These calculated values have been blurred a little, so none is exact.

Approximate r²SCAN+rVV10 with HSE06 band edges puts the hole barrier for a tetragonal Pt₂Si(100) contact to tetragonal SrS₂(100) (remark: this method failed a lab check: a barrier's change between two metals on one substrate) at about 0.19 eV.
Approximate r²SCAN with HSE06 band edges hole barrier for CoSi on Ge(111): about 0.34 eV.
In this work, the hole barrier for a LaSi₂ contact on SiGe(110) at the approximate r²SCAN with HSE06 band edges level is about 0.4 eV.
In approximate r²SCAN+rVV10 with HSE06 band edges, the hole barrier associated with a trigonal TiTe₂(0001) contact to hexagonal GaN(0001)A (remark: this method failed a lab check: a barrier's change between two metals on one substrate) is 3.11 eV.
Within approximate r²SCAN+rVV10 with HSE06 band edges, the hole barrier for Fm-3m TiC(100) on I-42d AgGaS2(110) (remark: this method failed a lab check: a barrier's change between two metals on one substrate) comes to -0.1 eV.
Method: approximate r²SCAN with HSE06 band edges; property: hole barrier; structure: ZrOs2 on GaSb(110) (remark: this method failed its lab check); value: about 0.40 eV.
[approximate r²SCAN with HSE06 band edges] The hole barrier for an IrSi contact on ZnS(001) (remark: this method failed a lab check: a barrier's change between two contacts on one III–V crystal; this method failed a lab check: a barrier's change between two nitrides or other such compounds on Si or Ge) is 2.1 eV.
For the hole barrier of a cubic La(111) contact to β-Zr₂N₂S(0001) (remark: this method failed a lab check: a barrier's change between two metals on one substrate), approximate r²SCAN+rVV10 with HSE06 band edges yields about 1.4 eV.
Going by approximate r²SCAN with HSE06 band edges, the hole barrier for a Ni₂Si contact on Si(001), with Y segregation (remark: this method failed its lab check) should be about 0.81 eV.
The hole barrier that approximate r²SCAN with HSE06 band edges assigns to an IrW/HfO₂ gate stack (remark: a learned potential made the glass; doubtful) is 3.24 eV.
Note on Fm-3m Ir(110) on Pnma La2TiO5(001) (remark: this method failed a lab check: a barrier's change between two metals on one substrate): hole barrier with approximate r²SCAN+rVV10 with HSE06 band edges is 3.2 eV.
